Estimated by a model fitted to DFT

{"compound": "hcp Os(0001) grown on hexagonal LaGa2(0001)", "method": "ML-r2SCAN+rVV10", "work of separation [J m⁻²]": 3.84}